Learned estimates of DFT results for possibly hypothetical materials (not first-principles results):

1. copper thiogallate (CuGaS<sub>2</sub>) (I-42d, No. 122), Co on the Cu site: ML-r2SCAN with HSE06 band edges (remark: further charges may be stable) transition level ε(+/0) measured from the VBM 1.2 eV
2. GeAs<sub>2</sub>Se<sub>5</sub> (P1, No. 1), Sn on the As site: ML-DD-RSH-CAM (remark: further charges may be stable) transition level ε(+/0) measured from the VBM 0.7 eV